Q: What does ML-r²SCAN give for La4MgZn5 [P4/mmm]?
A: The B0 is 50 GPa.

Task: estimate the ML-r2SCAN with HSE06 band edges result for a Se antisite on the Ge site in tetragonal GeB4Se4 [I-4] (in the growth that favours it most) (remark: further charges may be stable).
Answer: midgap formation energy 2.1 eV

Task: estimate the ML-r2SCAN+rVV10 result for monolayer SnSe2 on Co(0001).
Answer: unrelaxed interfacial cleavage energy 3.3 J/m2

Q: What does ML-HSE06 give for triclinic Mg4Ta2O9 [P1]?
A: The estimated energy gap is 5.8 eV.